Surrogate-model predictions

- Fm-3m Be2C(111) on Pna21 CdP2(100): ML-r2SCAN+rVV10 separation work 0.65 J m⁻²
- YGe(111) covered by Zr3AlN(001): ML-r2SCAN+rVV10 separation work 2.36 J m⁻²
- zirconium dihydride (101) covered by AuSn4(001): ML-r2SCAN+rVV10 separation work 1.36 J m⁻²
- osmium(10-10) covered by SrTl(110): ML-r2SCAN+rVV10 separation work 2.74 J m⁻²
- LaCd(100) covered by bcc tungsten(100): ML-r2SCAN+rVV10 separation work 2.83 J m⁻²
- barium nickelate (11-20) covered by lithium antimonide (110): ML-r2SCAN+rVV10 separation work 1.62 J m⁻²
- RbAgO(110) covered by tantalum dioxide (110): ML-r2SCAN+rVV10 (remark: this method failed a lab check: work of separation) separation work 0.67 J m⁻²
- HfMo2(111) covered by zinc(0001): ML-r2SCAN+rVV10 separation work 3.53 J m⁻²
- lanthanum lutetium oxide (001) covered by copper disulfide (110): ML-r2SCAN+rVV10 (remark: this method failed a lab check: work of separation) separation work 1.47 J m⁻²
- MgMoN2(10-12) covered by cubic lead titanate (110): ML-r2SCAN+rVV10 separation work 1.6 J m⁻²
- barium oxide (100) covered by silver zinc tin sulfide (001): ML-r2SCAN+rVV10 separation work 0.84 J m⁻²
- Pmmn TaNi3(001) on R-3m Ca2AsI(0001): ML-r2SCAN+rVV10 (remark: this method failed a lab check: work of separation) separation work 0.6 J m⁻²
- pentavanadium trisilicide (110) covered by Co2FeAl(110): ML-r2SCAN+rVV10 separation work 4.8 J m⁻²
- gold(I) iodide (001) covered by dizirconium silicide (101): ML-r2SCAN+rVV10 (remark: this method failed a lab check: work of separation) separation work 1.4 J m⁻²
- ditantalum nitride (0001) covered by lutetium monosulfide (100): ML-r2SCAN+rVV10 separation work 2.83 J m⁻²
- c-BN(110) covered by lithium antimonide (110): ML-r2SCAN+rVV10 separation work 0.88 J m⁻²
- MgAu(100) covered by tin(101): ML-r2SCAN+rVV10 separation work 1.58 J m⁻²
- TbHg(110) covered by LiPb(10-11): ML-r2SCAN+rVV10 separation work 1.53 J m⁻²
- sodium oxide (110) covered by copper(I) bromide (110): ML-r2SCAN+rVV10 separation work 1.12 J m⁻²
- P-3m1 HfTe2(0001) on Pm-3m KMgF3(100): ML-r2SCAN+rVV10 (remark: this method failed a lab check: work of separation) separation work 0.23 J m⁻²
- hafnium silicate (110) covered by titanium diantimonide (110): ML-r2SCAN+rVV10 (remark: this method failed a lab check: work of separation) separation work 1.44 J m⁻²
- BaAgSb(10-10) covered by YCu5(10-10): ML-r2SCAN+rVV10 (remark: this method failed a lab check: work of separation) separation work 1.17 J m⁻²
- platinum(001) on top of β-YF3-structured yttrium fluoride (010): ML-r2SCAN+rVV10 (remark: this method failed a lab check: a work of adhesion's change between two substrates) ideal work of separation (W_sep) 0.45 J m⁻²
- Cmcm TaB(010) on P4/mcc NbTe4(100): ML-r2SCAN+rVV10 separation work 2.54 J m⁻²
- Ba2ZnSb2(010) covered by yttrium tetraboride (001): ML-r2SCAN+rVV10 (remark: this method failed a lab check: work of separation) separation work 2.34 J m⁻²
- molybdenum disilicide (101) covered by tantalum nitride (10-11) [P-62m]: ML-r2SCAN+rVV10 separation work 3.16 J m⁻²
- SrHg(110) covered by praseodymium hexaboride (111): ML-r2SCAN+rVV10 separation work 1.31 J m⁻²
- magnesium(0001) covered by SrMg(110): ML-r2SCAN+rVV10 separation work 1.18 J m⁻²
- strontium zinc oxide (001) covered by Sr3P2O8(01-12): ML-r2SCAN+rVV10 separation work 0.82 J m⁻²
- Pm-3n Mo3Ge(111) on P-31m InSiTe3(0001): ML-r2SCAN+rVV10 (remark: this method failed a lab check: work of separation) separation work 2.52 J m⁻²
- antimony triiodide (01-12) covered by dicobalt silicide (101): ML-r2SCAN+rVV10 (remark: this method failed a lab check: work of separation) separation work 1.59 J m⁻²
- Fm-3m Au(100) on I-42d AgAlTe2(101): ML-r2SCAN+rVV10 (remark: this method failed a lab check: work of separation) separation work 1.25 J m⁻²